Rough figures, taken from calculations and perturbed at random.

This section concerns Cr_i migration in zinc blende BAs (q=0) (remark: At the highest saddle the closed shell isn't the lowest electronic state; If the spin changes on the way, to 4 unpaired electrons, the barrier in r2SCAN could be as low as 1.86 eV; If the spin changes on the way, to 4 unpaired electrons, the barrier in HSE06 could be as low as 1.51 eV; If the spin changes on the way, to 2 unpaired electrons, the barrier in r2SCAN in the smaller cell could be as low as 2.58 eV), whose migration barrier (in all three dimensions) in approximate r2SCAN is 3.40 eV.
Method: approximate HSE06; property: migration barrier (within the (0 0 1) plane); structure: Fe_i migration in hexagonal La2O3 (q=+1, unpaired electrons: 3); value: about 0.50 eV.
In this work, the migration barrier (within the (0 0 1) plane) for lanthanum-vacancy-assisted migration of lanthanum-site beryllium in hexagonal La2O3 (q=-4) (remark: The guest and the vacancy have formal charges of one sign, so they may repel, and be kept together only by the definition) at the approximate HSE06 level is 0.8 eV.
Approximate HSE06 | N migration by the vacancy mechanism in GaP (F-43m, zinc-blende, on P's site, paired with a vacancy of P, charge -1) | migration barrier (in all three dimensions) | 2.13 eV
